| crystal | symmetry | theory | highest thickness coupling coefficient k_t² [%] |
|---|---|---|---|
| SrAg2SiTe4 | I222 | ML-r²SCAN | 0.98 |